These calculated values have been blurred a little, so none is exact.

For AgGaS2 (101) (I-42d)/SiGe (110) (F-43m), the valence band discontinuity ΔEv (positive if higher in AgGaS2) at the approximate r2SCAN+rVV10 with HSE06 band edges level of theory is about -1.23 eV.
In approximate r2SCAN+rVV10 with HSE06 band edges, the valence band discontinuity ΔEv (positive if higher in Rb2O) associated with Fm-3m Rb2O(110) on F-43m GaP(110) is about 0.6 eV.
We report the approximate r2SCAN+rVV10 with HSE06 band edges valence band discontinuity ΔEv (positive if higher in WS2) for P63/mmc WS2(0001) on P42/mnm TiO2(101) as about 2.09 eV.
The approximate r2SCAN+rVV10 with HSE06 band edges value of the valence band discontinuity ΔEv (positive if higher in Si) for Si (100) (Fd-3m)/PdSe2 (001) (Pbca) is 0.05 eV.
We report the approximate r2SCAN+rVV10 with HSE06 band edges valence band discontinuity ΔEv (positive if higher in FeSi) for FeSi (100) (P213)/GeTe (100) (Fm-3m) as -0.6 eV.
We consider P42/mnm GeO2(100) on Ama2 Sr2GeSe4(010), for which the approximate r2SCAN+rVV10 with HSE06 band edges valence band discontinuity ΔEv (positive if higher in GeO2) is -2.60 eV.
Density functional theory with approximate r2SCAN+rVV10 with HSE06 band edges puts the valence band discontinuity ΔEv (positive if higher in Ba2ZnBi2) for Ba2ZnBi2 (010) (Ibam)/PbTe (100) (Fm-3m) at 1.20 eV.
Note on I-42m Cu2CdGeTe4(001) on F-43m HfPdSn(100): valence band discontinuity ΔEv (positive if higher in Cu2CdGeTe4) with approximate r2SCAN+rVV10 with HSE06 band edges is about -0.04 eV.
For the valence band discontinuity ΔEv (positive if higher in PbTiO3) for PbTiO3 (210) (P4mm)/Ba3TiS5 (001) (I4/mcm), the approximate r2SCAN+rVV10 with HSE06 band edges value is about -1.1 eV.
The valence band discontinuity ΔEv (positive if higher in PbSe) obtained with approximate r2SCAN+rVV10 with HSE06 band edges for PbSe (100) (Fm-3m)/SnS2 (0001) (P-3m1) is about 1.96 eV.
With the approximate r2SCAN+rVV10 with HSE06 band edges functional, the valence band discontinuity ΔEv (positive if higher in ZnSnAs2) for ZnSnAs2 (100) (I-42d)/Ba2MgWO6 (100) (Fm-3m) works out to about 2.81 eV.
The approximate r2SCAN+rVV10 with HSE06 band edges valence band discontinuity ΔEv (positive if higher in InSe) for InSe (0001) (R3m)/CdS (10-10) (P63mc) is about 0.18 eV.
The approximate r2SCAN+rVV10 with HSE06 band edges functional places the valence band discontinuity ΔEv (positive if higher in ZnCr2O4) for Fd-3m ZnCr2O4(110) on Pbam Bi2Al4O9(100) at -0.03 eV.
Modelling BaAu2P4 (001) (Fddd)/BaS3 (100) (P-421m) with approximate r2SCAN+rVV10 with HSE06 band edges, one finds that the valence band discontinuity ΔEv (positive if higher in BaAu2P4) is about 0.8 eV.
If approximate r2SCAN+rVV10 with HSE06 band edges is used for Pbcn Rh2O3(100) on Cmc21 Zn2PN3(100), the resulting valence band discontinuity ΔEv (positive if higher in Rh2O3) is about 0.5 eV.
The approximate r2SCAN+rVV10 with HSE06 band edges data give the valence band discontinuity ΔEv (positive if higher in In4Sn3O12) for P-1 In4Sn3O12(001) on P212121 BeO2H2(101) as about 0.5 eV.
Based on approximate r2SCAN+rVV10 with HSE06 band edges, the valence band discontinuity ΔEv (positive if higher in K3Sb) for P63/mmc K3Sb(0001) on C2/m Ga4GeO8(20-1) is estimated at about 4.93 eV.
